monoclinic NiSc$_2$B$_4$O$_{10}$ (#14) was studied in ML-HSE06, where its estimated energy band gap equals 5.17 eV.